Machine-learning estimates, not calculations

[ML-predicted HSE06] monoclinic HfO2, interstitial Cu next to interstitial H (remark: shallow levels aren't counted): 0/-2 charge-state transition energy above the VBM = 5.2 eV